Predictions of a model fitted to DFT for known or invented materials:

Calculations on Ti migration by the interstitial mechanism in Ti2MnGa (Fm-3m) (path: the easiest) with ML-r2SCAN on a learned potential's paths yield a diffusion barrier of 0.34 eV.
Calculations on Ta diffusion via vacancies in Ta₈AgPd₃O₂₄ (Pna2₁) (ion charge: 2, path: the easiest) with ML-r2SCAN on a learned potential's paths yield a diffusion barrier of 3.26 eV.
Calculations on O diffusion via vacancies in C₁₂H₁₁IO (P-1) (ion charge: -2, path: the easiest) with ML-HSE06 on a learned potential's paths yield a diffusion barrier of 1.16 eV.
Calculations on Te migration by the interstitial mechanism in Mg3Hg7SbTe11 (F-43m) (path: the easiest) with ML-HSE06 on a learned potential's paths yield a diffusion barrier of 0.32 eV.
Calculations on K diffusion via vacancies in K₆AcTiReO₁₀ (P1) (ion charge: 2, path: the easiest) with ML-HSE06 on a learned potential's paths yield a diffusion barrier of 0.49 eV.
Calculations on Ba diffusion via vacancies in Ba₆Sr₃ScSb₂P₇ (R-3) (ion charge: 2, path: the easiest) with ML-r2SCAN+rVV10 on a learned potential's paths yield a diffusion barrier of 1.00 eV.
With ML-r2SCAN on a learned potential's paths, we obtain for Ga diffusion via vacancies in Ga₂O₃ (R3) (ion charge: 3, path: the easiest) a diffusion barrier of 1.20 eV.
With ML-r2SCAN on a learned potential's paths, we obtain for Sn migration by the interstitial mechanism in AgSn (P4/mmm) (path: the easiest) a diffusion barrier of 0.05 eV.
Calculations on diffusion of interstitial Ni in MnNi₉Sb₂ (P4/mmm) (path: the easiest) with ML-r2SCAN+rVV10 on a learned potential's paths yield a diffusion barrier of 0.57 eV.
With ML-r2SCAN+U on a learned potential's paths, we obtain for O diffusion via vacancies in SrO₂ (Pna2₁) (ion charge: 2, path: the easiest) a diffusion barrier of 1.01 eV.
Calculations on Te diffusion via vacancies in WMo₂Te₆ (Cmcm) (path: the easiest) with ML-r2SCAN on a learned potential's paths yield a diffusion barrier of 1.39 eV.
Calculations on Pt migration by the vacancy mechanism in PtMoN2 (Pna21) (path: the easiest) with ML-r2SCAN on a learned potential's paths yield a diffusion barrier of 1.93 eV.
Calculations on Te diffusion via vacancies in Cs₄CdTe₃ (P2₁3) (ion charge: 1, path: the easiest) with ML-r2SCAN+rVV10 on a learned potential's paths yield a diffusion barrier of 0.72 eV.
With ML-r2SCAN on a learned potential's paths, we obtain for diffusion of interstitial Sr in Sr₂Pd (R-3m) (path: the easiest) a diffusion barrier of 0.34 eV.
Calculations on diffusion of interstitial Sr in SrGe₄O₉ (P321) (ion charge: 2, path: the easiest) with ML-r2SCAN on a learned potential's paths yield a diffusion barrier of 0.99 eV.
Calculations on Sr migration by the vacancy mechanism in Sr3Co(BN)3 (P63/m) (charge: 2, path: the easiest) with ML-r2SCAN on a learned potential's paths yield a diffusion barrier of 1.19 eV.